Within ML-r²SCAN+rVV10 with HSE06 band edges, R-3m MgAl2Se4(0001) on P63/mmc InGaO3(10-12) is found to have a valence offset (film less substrate) of 3.0 eV.
Within ML-r²SCAN on a learned potential's paths, vacancy-mediated Al self-diffusion in tantalum trialuminide (space group No. 139) (path: the easiest) is found to have a migration barrier of 1.2 eV.
Ga₂GeSbPt₁₆Au₂ (space group No. 166) was studied in ML-r2SCAN, where its formation energy equals -0.2 eV per atom.
Within ML-r2SCAN, the (110) surface of Ni2ZnGe (space group Fm-3m) is found to have a work function of 4.8 eV.